In place of calculations or measurements, all entries below give a machine-learned model's estimate of what the named method would yield. Some random noise has been added.

When Rh(001) on ZrSiO4(101) (zircon structure) with C at a coverage of 0.56 ML trapped beneath the film (remark: not checked against measurements) is treated with ML-predicted r2SCAN, the work of adhesion (energy per area to part the interface into relaxed surfaces, leaving the impurity where the energy is lower) is 1.0 J/m2.
Using ML-predicted r2SCAN+rVV10, we find that the relaxed separation energy per unit area for an overlayer of Sn(100) on Sc-ended ScB2(0001) (aluminium diboride structure) with 1.2e15 atoms/cm² of Mg at the buried interface (remark: this method has passed no lab check, and failed one on pairs that react) is 1.6 J/m2.
The ML-predicted r2SCAN interfacial work of separation for a film of In(101) on C-ended W2C(110) (ζ-Fe2N structure) with a sheet density of 1.1e15 O atoms per cm² at the interface (remark: not checked against measurements) is 1.1 J/m².
Here the film-substrate work of separation (including relaxation, with the impurity remaining on the surface where it is more stable) for an interface holding 3.9 H atoms per square nanometre between Rh(001) and Ga2O3(11-20) (corundum structure) (remark: this method failed a lab check: a work of adhesion's change between two substrates) is given by ML-predicted r2SCAN+rVV10 as 1.78 J/m2.
The relaxed interfacial work of separation for TaN-ended ε-Fe2N-type Ta2N(11-21) coated with In(101), with a sheet density of 1.4e15 N atoms per cm² at the boundary (remark: this method has passed no lab check, and failed one on pairs that react), according to ML-predicted r2SCAN+rVV10, is 0.9 J/m².
